Estimates for ideal, clean interfaces

When Cmcm CaSO4(001) on I41/amd YPO4(100) is calculated with ML-estimated r²SCAN+rVV10, the work of separation (WoS) is 0.6 J/m².
When As(0001) on BeO₂H₂(001) is calculated with ML-estimated r²SCAN+rVV10 (remark: this method failed a lab check: work of separation), the work of separation (WoS) is 0.2 J/m².
When YB₂(101̄0) on LiPb(112̄0) is calculated with ML-estimated r²SCAN+rVV10, the work of separation (WoS) is 2.2 J/m².
When Zr₅Al₃C(0001) on Sb₂Te₃(0001) is calculated with ML-estimated r²SCAN+rVV10 (remark: this method failed a lab check: work of separation), the work of separation (WoS) is 2.1 J/m².
When Pd₃Sn(100) on Ru(0001) is calculated with ML-estimated r²SCAN+rVV10, the work of separation (WoS) is 4.1 J/m².
When cubic TaN(100) on Na₂PtO₂(011) is calculated with ML-estimated r²SCAN+rVV10 (remark: this method failed a lab check: work of separation), the work of separation (WoS) is 0.9 J/m².
We ran ML-estimated r²SCAN+rVV10 on PrB₆(111) on Ti₂GaC(0001) and found that its work of separation (WoS) is 3.9 J/m².
When body-centered cubic W(100) on YI₃(0001) is calculated with ML-estimated r²SCAN+rVV10 (remark: this method failed a lab check: work of separation), the work of separation (WoS) is 0.7 J/m².